BaHf4Pt5 (P4/mmm) | ML-r2SCAN | reflection dip wavelength λ_dip 412 nm
BaRh4Zn8 (I4/mmm, No. 139) | ML-r2SCAN | bare intraband plasma frequency ħω_p 4.84 eV
NaCoHP2O7 (P1, No. 1), evaluated at temperature T = 300 K | ML-r²SCAN+U | heat-capacity-weighted phonon–phonon linewidth in per cent of frequency 3.93
MgZnF6 (R-3) | ML-r2SCAN | elastic anisotropy index Aᵁ 2.61
C(110) [Fd-3m]/PbF2(111) [Fm-3m] | ML-r²SCAN+rVV10 | dipole-induced potential shift at the interface 0.46 eV
Cs2K5Mo3O13 (Pnnm, No. 58), evaluated at temperature T = 300 K | ML-r²SCAN+U | off-diagonal contribution to lattice thermal conductivity in percent 48.2
GaInV3Se8 (R3m, No. 160) | ML-r2SCAN | zero-point energy 31.2 meV atom⁻¹
Sr2Pd4SnBi3 (P-4m2, No. 115) | ML-r²SCAN+rVV10 | Im ε_inter at ħω = 3 eV 7.31